Q: What does ML-r2SCAN give for Mg2TaN3 (magnesium tantalum nitride) (P21/c, No. 14) (temperature: 300)?
A: The mean lattice thermal conductivity with one isotope of each element at 300 K by the Boltzmann equation in r2SCAN is 8.8 W/(m K).

Q: What does ML-r2SCAN+rVV10 with HSE06 band edges give for a MnSe (100)/K2O (111) stack, coincidence cell 2?
A: The valence offset (film less substrate) is -1.02 eV.

Q: What does ML-HSE06 give for intermetallic Y3RhPd2Sn3 (P-62m, No. 189)?
A: The estimated band gap is 0.00 eV.

Q: What does ML-r2SCAN, quasi-harmonic to first order give for HfNiGa2 (Cmcm)?
A: The mean linear thermal expansion at 300 K by r2SCAN is 10.9 10⁻⁶/K.